| Crystal | Symmetry | System | Method | Lattice thermal conductivity [W/(m K)] |
|---|---|---|---|---|
| AlCsTe₂ | I4/mcm | at 300 K | ML-r²SCAN | 1.8 |
| FePdRu₂Sb₂Sn₂Zr₂ | Cm | at 300 K | ML-r²SCAN | 6 |
| FNb₂O₆RbSr | Immm | at 300 K | ML-r²SCAN | 3.0 |
| Ba₂O₈V₃ | C2/m | at 300 K | ML-r²SCAN+U | 2.9 |